Learned estimates of DFT results for known or invented materials.

At the ML-HSE06+SOC level, In0.4375Ga0.5625As0.6875P0.3125/Al0.625Ga0.375As0.1875Sb0.8125 on GaAs(001) (remark: this method failed a lab check) shows an Ec(Al0.625Ga0.375As0.1875Sb0.8125) - Ec(In0.4375Ga0.5625As0.6875P0.3125) of 0.29 eV.